{"compound": "LaNi5/Si (111) stack", "method": "ML-r2SCAN", "specific interface energy γi [J/m2]": -1.33}
{"compound": "WIr3 on diamond(110)", "method": "ML-r2SCAN", "specific interface energy γi [J/m2]": 4.63}
{"compound": "Zr3Cu4Si2/Si (001) stack", "method": "ML-r2SCAN", "specific interface energy γi [J/m2]": 0.65}
{"compound": "TiIr/3C-SiC (110) stack", "method": "ML-r2SCAN", "specific interface energy γi [J/m2]": 1.48}
{"compound": "VAu2/ZnO (000-1) stack", "method": "ML-r2SCAN", "specific interface energy γi [J/m2]": 0.08}
{"compound": "La4Rh3/Si (001) stack", "method": "ML-r2SCAN", "specific interface energy γi [J/m2]": -0.36}
{"compound": "ScAu/AlGaN2 (10-10) stack", "method": "ML-r2SCAN", "specific interface energy γi [J/m2]": -0.80}
{"compound": "AuGa2/Ge (001) stack", "method": "ML-r2SCAN", "specific interface energy γi [J/m2]": 0.70}
{"compound": "YAs/ZnO (10-10) stack", "method": "ML-r2SCAN", "specific interface energy γi [J/m2]": -1.01}
{"compound": "PdPb2/ZnO (10-10) stack", "method": "ML-r2SCAN", "specific interface energy γi [J/m2]": 0.94}
{"compound": "La2Ni3/c-BN (110) stack", "method": "ML-r2SCAN", "specific interface energy γi [J/m2]": 2.80}
{"compound": "α-FeSi2/AlP (110) stack", "method": "ML-r2SCAN", "specific interface energy γi [J/m2]": 1.78}
{"compound": "RhIn/c-BN (001) stack", "method": "ML-r2SCAN", "specific interface energy γi [J/m2]": 4.84}
{"compound": "Pt2Te3/AlN (0001) stack", "method": "ML-r2SCAN", "specific interface energy γi [J/m2]": 2.05}
{"compound": "TaIr/In2AsP (001) stack", "method": "ML-r2SCAN", "specific interface energy γi [J/m2]": 0.97}
{"compound": "Ti2Cu3 on GaN(0001)", "method": "ML-r2SCAN", "specific interface energy γi [J/m2]": -0.30}